Estimates, from a fitted model

# ML-estimated formation energy [eV/atom]; ML-estimated Debye temperature [kelvin]; ML-estimated atomic volume Ω [Å³]
Al17Ge4 = -0.03 384 17.39
Na2CuO2 = -1.4 408 12.76
Ti3Mn4 = -0.27 434 13.82
CsAuBr4 = -0.9 97.2 35.5
AuSi = -0.05 233 17.62
HoN2 (space group Fd-3m, #227) = -1.2 427 11.72
K3Bi2Br9 (space group P-3m1) = -1.3 132 36.2
Pd2Ag = -0.04 266 15.41
Mn2Bi = 0.03 172 20.1
ReAsH4O4 = -1.0 239 11.68
ScGaO3 = -3.1 614 10.99
Ca16Ir3Br6O19 = -2.7 337 15.95
S6Br2O11 (space group Cmcm, #63) = -1.0 190 18.36
Sr3As2 = -1.2 228 32.3
W3O7 = -2.1 423 12.10
IN = 0.57 120 27.8
LuO2 = -3.3 401 12.09
Tb3Zr2Co3S13 = -1.6 328 19.22
PtSi2 (space group Pa-3, #205) = -0.44 354 15.41
Na0.6Co0.96Cd0.04O2 = -1.4 376 11.02
Sr2Tl2S5 = -1.2 199 26.7
Yb4Hg3 = -0.52 138 28.3
RbZrAuCl8 = -1.5 142 28.1
Y5Au4 = -0.80 190 24.3
SrNa2 = 0.00 150 45.3
Sr10ZrGa3N11 = -0.9 351 18.32
Cd2FeSnSe4 = -0.51 190 25.9
Si0.09Ge0.91 = -0.04 374 22.3
CaSb2(H4O3)6 = -1.2 399 8.57
Ga5H26Na11 = -0.15 336 13.11
Cs4RuSe2S2 = -1.1 128 37.0
Cr0.9Cu0.1Te0.99 = -0.35 208 22.8